Formula	Theory	Remark	Mass density [g cm⁻³]
amorphous Ti45La42Ba7Zr6 oxide	ML-r²SCAN+rVV10	a learned potential made the glass	5.24
glassy Si-B-O-N (cation ratio Si:B = 53:47, N/(N+O) = 0.5)	ML-r²SCAN+rVV10	a learned potential made the glass	2.33
glassy Ge–Te–Se (24 at.% Ge, 68 at.% Te and 8 at.% Se)	ML-r²SCAN+rVV10	a learned potential made the glass	5.30
glassy aluminum boron oxide (Al₀.₈₁B₀.₁₉O₁.₅)	ML-r²SCAN+rVV10	a learned potential made the glass	2.98
glassy silicon barium oxide (Ba/(Si+Ba) = 0.23)	ML-r²SCAN+rVV10	a learned potential made the glass	3.18
glassy Si-La-O-N (cation ratio Si:La = 94:6, N/(N+O) = 0.81)	ML-r²SCAN+rVV10	a learned potential made the glass	3.26
glassy hafnium silicon magnesium oxide (Si/(Hf+Si+Mg) = 0.14, Mg/(Hf+Si+Mg) = 0.06)	ML-r²SCAN+rVV10	a learned potential made the glass	8.24
glassy LaZrTaOx (La:Zr:Ta = 52:36:12)	ML-r²SCAN+rVV10	a learned potential made the glass	6.27
glassy TiPbAlOx (Ti:Pb:Al = 73:16:11)	ML-r²SCAN+rVV10	a learned potential made the glass	4.80
glassy SiCaAlOx (Si:Ca:Al = 68:18:14)	ML-r²SCAN+rVV10	a learned potential made the glass	2.50
glassy aluminum yttrium oxide (Al₀.₆₄Y₀.₃₆O₁.₅)	ML-r²SCAN+rVV10	a learned potential made the glass	3.97
glassy Sn–Ca–Te (36 at.% Sn, 20 at.% Ca and 44 at.% Te)	ML-r²SCAN+rVV10	a learned potential made the glass	5.20
glassy Ge–Si–S (35 at.% Ge, 18 at.% Si and 47 at.% S)	ML-r²SCAN+rVV10	a learned potential made the glass	3.02
amorphous La55Y34Zr11 oxide	ML-r²SCAN+rVV10	a learned potential made the glass	5.79
amorphous P71Zn29 oxynitride with 25% N	ML-r²SCAN+rVV10	a learned potential made the glass	3.17
amorphous Si41Ta27Ge17Al15 oxide	ML-r²SCAN+rVV10	a learned potential made the glass	4.07